Output of a DFT surrogate for real and hypothetical materials (not calculations):

crystal & space group & method & largest ω$_{LO}$ among the polar modes [cm^-1] \\
\hline
Ti$_{11}$Sr$_2$O$_{24}$ & P1 & ML-r2SCAN & 913 \\
LiAl2TaO6 & R3 & ML-r2SCAN & 860 \\
Sr$_3$AlO$_3$P & P6$_3$/mmc & ML-r2SCAN & 817 \\
LuGeTe3 & P-31m & ML-r2SCAN & 249 \\
Ba$_2$TeS & P1 & ML-r²SCAN+rVV10 and r²SCAN & 233 \\
Na$_2$SiO$_3$ & Cmc2$_1$ & ML-r2SCAN & 1110 \\
Ga$_2$TeSe & P$\bar{6}$m2 & ML-r²SCAN and r²SCAN+rVV10 & 263 \\
Ba$_2$SiSe$_4$ & P2$_1$/m & ML-r²SCAN+rVV10 and r²SCAN & 445 \\
HgBe$_3$S$_4$ & P$\bar{4}$3m & ML-r²SCAN and r²SCAN+rVV10 & 607 \\
PdNa$_2$P$_2$ & Cmcm & ML-r²SCAN and r²SCAN+rVV10 & 488 \\
Mo$_3$CsBr$_3$S$_4$ & Aem2 & ML-r²SCAN+U+rVV10 and r²SCAN+U & 425 \\
LiCsS & P4/nmm & ML-r²SCAN+rVV10 and r²SCAN & 391 \\
Zn$_4$MgS$_5$ & R3m & ML-r²SCAN and r²SCAN+rVV10 & 416 \\
ThLaBa$_2$SiO$_8$ & Imma & ML-r2SCAN & 866 \\
Li$_2$MnGeMo$_2$O$_{10}$ & P$\bar{1}$ & ML-r²SCAN+U & 961 \\
AgYBaTe$_3$ & Cmcm & ML-r²SCAN+rVV10 and r²SCAN & 176 \\
Cr$_2$GeO$_4$ & Fddd & ML-r²SCAN+U and HSE06 & 828 \\
La2YMgO5Cl & P21/c & ML-r²SCAN and r²SCAN+rVV10 & 653 \\
CuGd$_2$RbSe$_4$ & Cmcm & ML-r²SCAN+rVV10 and r²SCAN & 218 \\
AgTl$_2$SrCsI$_6$ & Pnma & ML-r²SCAN and r²SCAN+rVV10 & 146 \\
CaGe(PO4)2 & C2/c & ML-r2SCAN & 1249 \\
SrMgPdSe3 & P21/m & ML-r²SCAN+rVV10 and r²SCAN & 300 \\
Ba2HfSe3S & P-62m & ML-r²SCAN and r²SCAN+rVV10 & 394 \\
MnKRb$_2$F$_6$ & C2/m & ML-r²SCAN+U and HSE06 & 601 \\
CsMgNO$_3$Br$_2$ & P$\bar{1}$ & ML-r2SCAN & 1482 \\
BiK$_3$Se$_3$ & C2/m & ML-r²SCAN and r²SCAN+rVV10 & 216 \\
Mg4NbCu7Sn4Se16 & P-4n2 & ML-r2SCAN & 321 \\
beta-CrK$_2$O$_4$ & - & ML-r2SCAN & 997 \\
AlInMgTe$_3$Se & P1 & ML-r²SCAN and r²SCAN+rVV10 & 355 \\
AlCa$_2$GeAs & P2$_1$/m & ML-r²SCAN+rVV10 and r²SCAN & 379 \\
SrSO$_4$ & P2$_1$/c & ML-r2SCAN & 1251 \\
GaAgTeS & I2$_1$2$_1$2$_1$ & ML-r2SCAN & 338 \\